Values estimated by a neural network (not simulated directly):

* Mn3Ca2As3 [No. 71]: ML-DFT-r2SCAN predicted E_g 0.16 eV
* ZnCaSeS [No. 51]: ML-DFT-r2SCAN high-frequency dielectric constant 5.45
* IrCo2SmB2 [No. 65], (221)-oriented surface: ML-DFT-r2SCAN E_vac − E_F 3.88 eV
* L12 Ni3Si(110) grown on tetragonal BaTiO3(110): ML-r²SCAN+rVV10 (remark: this method failed a lab check) W_sep 1.83 J m-2